ML estimates for known or invented materials (not first-principles results).

NbRh3(100) covered by Ta2GaC(0001)
functional: ML-r²SCAN+rVV10
contact potential difference Φ(Ta2GaC) − Φ(NbRh3): 0.31 eV